formula; space group; case; functional; result
InZrMg2; P4/mmm; -; ML-DFT (r2SCAN); formation energy with spin-orbit coupling -0.21 eV/atom
Zn2K3F7; C2; -; ML-r²SCAN+U and HSE06; largest thickness coupling k2 0.53 %
Mo2WV6; Fmmm; -; ML-DFT (r2SCAN); Debye temperature 376 K
AuZn2SbO6; Cc; -; ML-r²SCAN+rVV10 shifted to the HSE06 gap; efficiency of an ideal solar cell 0.5 μm thick by direct absorption 4.2 %
Nb3V3Ge2Si; P-62m; -; ML-DFT (r2SCAN); interband ε2 (0.5 eV) 64
Ga10Ta11; I4/mmm; -; ML-DFT (r2SCAN); interband ε2 (1 eV) 40.1
Ag2Cd2Sr; I4/mmm; -; ML-DFT (r2SCAN); elastic constant (C66) 16.6 GPa
UBa2K2S6; Cm; 300 K; ML-r²SCAN+rVV10; four phonon percent of heat carrying phonons scattering 11.1
CsRb6Br5Cl2; P63/m; -; ML-r²SCAN+rVV10; hole mass (along c) 5.0 m_e
Sn11GeSe24; P-3m1; at 300 K; ML-r²SCAN+rVV10; tunnelling percent of conductivity 7.2
Ni2Ge3AsPRh3; P-1; -; ML-DFT (r2SCAN); interband ε2 (1.5 eV) 22.7
Sc2ZnGaNi; P2/c; -; ML-DFT (r2SCAN); lowest plasma frequency 2.25 eV